Rough figures, taken from calculations and perturbed at random

A defect pair of Zn on the Al site and Zn on the Al site in α-Al2O3 [No. 167] was studied in approximate HSE06 hybrid DFT, where its binding energy (positive if they attract) (Zn_Al(0) + Zn_Al(+1) → Zn_Al–Zn_Al(+1)) equals -0.15 eV.
Within approximate r2SCAN meta-GGA, interstitial Sn (Sn_{i}) diffusion in zircon-type HfSiO4 [No. 141] (net charge 0) (remark: The lowest form's or the saddle's largest moves, in the smaller cell and then in HSE06, add up to over 0.8 Å, so HSE06's value is less sure) is found to have a migration barrier (along [0 0 1]) of 0.12 eV.